Surrogate-model predictions

Q: What does ML-predicted r2SCAN+rVV10 give for P-3m1 Ta2C(10-10) on P63/mmc Ti2AlN(10-10)?
A: The work of separation is 3.39 J/m².

Q: What does ML-predicted r2SCAN+rVV10 give for a VN(100) (Fm-3m)/LaRh(001) (Cmcm) junction?
A: The work of separation is 1.96 J/m².

Task: estimate the ML-predicted r2SCAN+rVV10 result for the Sc(0001)/TiSi2(010) (C54 type) interface (remark: this method has passed no lab check, and failed one on pairs that react).
Answer: work of separation 3.36 J/m²

Q: What does ML-predicted r2SCAN+rVV10 give for P63/mmc Zr(10-10) on P63/mmc Ho(0001)?
A: The work of separation is 2.88 J/m².

Q: What does ML-predicted r2SCAN+rVV10 give for a Ca3GeO(121) (Imma)/BaB2Se6(001) (Cmce) junction?
A: The work of separation is 0.91 J/m².

Task: estimate the ML-predicted r2SCAN+rVV10 result for P63/mmc Zr(0001) on Pnma YScO3(001) (remark: this method failed a lab check: work of separation).
Answer: work of separation 2.33 J/m²

Task: estimate the ML-predicted r2SCAN+rVV10 result for a Hf5Si3(10-10) (P63/mcm)/CuInS2(110) (I-42d) junction (remark: this method failed a lab check: work of separation).
Answer: work of separation 2.81 J/m²

Task: estimate the ML-predicted r2SCAN+rVV10 result for a NbB(111) (Cmcm)/Nb5Te4(110) (I4/m) junction.
Answer: work of separation 2.1 J/m²

Q: What does ML-predicted r2SCAN+rVV10 give for a LaYO3(100) (Pnma)/RbH(110) (Fm-3m) junction?
A: The work of separation is 0.77 J/m².

Q: What does ML-predicted r2SCAN+rVV10 give for a C(0001) (P63/mmc)/Re(0001) (P63/mmc) junction?
A: The work of separation is 0.73 J/m².

Q: What does ML-predicted r2SCAN+rVV10 give for Fm-3m CoSi2(110) on Fm-3m CdF2(111) (remark: this method failed a lab check: work of separation)?
A: The work of separation is 0.92 J/m².

Task: estimate the ML-predicted r2SCAN+rVV10 result for a Cu(110) (Fm-3m)/Ca2Sn(100) (Pnma) junction (remark: this method failed a lab check: work of separation).
Answer: work of separation 1.82 J/m²